LaMg2Sn2Au5 (Cmce) by ML-DFT-r2SCAN => B0 86 GPa
Ta5Zn2FeB5 (P4/mbm) by ML-DFT-r2SCAN => B0 242 GPa
Ca3La2Ge21Ir8 (P1) by ML-DFT-r2SCAN => B0 119 GPa
Mg4CoFe10O20 (C2/c) by ML-r2SCAN+U => B0 180 GPa
Nb6Cu7Al16 (Fm-3m) by ML-r2SCAN+rVV10 => B0 152 GPa
Zr3Ba (I4mm) by ML-DFT-r2SCAN => B0 37.5 GPa
Zr2PdAs3 (P-4m2) by ML-r2SCAN+rVV10 => B0 128 GPa
Sc3MnGa3Ge2 (P-62m) by ML-DFT-r2SCAN => B0 91 GPa
CuHgBeGeTe4 (I-4) by ML-DFT-r2SCAN => B0 47.6 GPa
AlAs7 (P212121) by ML-r2SCAN+rVV10 => B0 31.8 GPa
InSr2O6 (P-1) by ML-r2SCAN+U => B0 86 GPa
Nd4ZrP5 (R3m) by ML-DFT-r2SCAN => B0 89 GPa